# Learned estimates of DFT results for real and hypothetical materials (not first-principles results)

ML-r2SCAN run on IrRuBi [Imma, No. 74] finished: cohesive energy with SOC = 4.55 eV/atom
ML-r2SCAN run on Ga4AuRh5 [R-3m, No. 166] finished: cohesive energy with SOC = 4.69 eV/atom
ML-r2SCAN run on La8InGa2 [Immm] finished: cohesive energy with SOC = 3.87 eV/atom
ML-r2SCAN run on Ag6YbP4 [P-6, No. 174] finished: cohesive energy with SOC = 3.23 eV/atom
ML-r2SCAN run on Pt2In5Mn [P4/nmm, No. 129] finished: cohesive energy with SOC = 3.41 eV/atom
ML-r2SCAN+rVV10 run on PuBi4Se7 [Cm, No. 8] finished: cohesive energy with SOC = 3.08 eV/atom
ML-r2SCAN run on Sn3Rh2Zr3 [P-62m, No. 189] finished: cohesive energy with SOC = 5.28 eV/atom
ML-r2SCAN run on AlPdMn2Ca [Fmm2, No. 42] finished: cohesive energy with SOC = 3.61 eV/atom
ML-r2SCAN+rVV10 run on Pd4Sn2CdBe [I-4, No. 82] finished: cohesive energy with SOC = 4.05 eV/atom
ML-r2SCAN run on TaLaCa2O6 [C2/m, No. 12] finished: cohesive energy with SOC = 6.63 eV/atom
ML-r2SCAN run on Fe2Co3Pd5 [P4bm] finished: cohesive energy with SOC = 4.45 eV/atom
ML-r2SCAN+rVV10 run on W4VMnSe12 [P-6, No. 174] finished: cohesive energy with SOC = 4.61 eV/atom
ML-r2SCAN run on V6HfZn5 [Cmmm, No. 65] finished: cohesive energy with SOC = 3.49 eV/atom
ML-r2SCAN run on ZnBiIO6 [P312, No. 149] finished: cohesive energy with SOC = 3.20 eV/atom
ML-r2SCAN+rVV10 run on RhBi2Li3 [Immm, No. 71] finished: cohesive energy with SOC = 2.76 eV/atom
ML-r2SCAN run on Zr5NbPb2 [I4/mcm] finished: cohesive energy with SOC = 5.03 eV/atom